{"formula": "monoclinic Mg2O8Sn3", "sg": "C2/m", "case": "(Sn_Mg + Mg_Sn) defect complex, charge: 0", "xc": "ML-DFT (r2SCAN)", "energy to exchange two nearby atoms [eV]": 1.35}
{"formula": "hexagonal GaSb3Sc5", "sg": "P63/mcm", "case": "(Ga_Sb + Sb_Ga) defect complex, charge: 0", "xc": "ML-DFT (r2SCAN)", "energy to exchange two nearby atoms [eV]": 0.96}
{"formula": "trigonal Al3Mg2", "sg": "P-3m1", "case": "(Al_Mg + Mg_Al) defect complex, charge: 0", "xc": "ML-DFT (r2SCAN)", "energy to exchange two nearby atoms [eV]": 0.49}
{"formula": "Mg6Nb3Ni4Ru3", "sg": "P-3", "case": "Mg and Nb on each other's sites, charge: 0", "xc": "ML-DFT (r2SCAN)", "energy to exchange two nearby atoms [eV]": 0.65}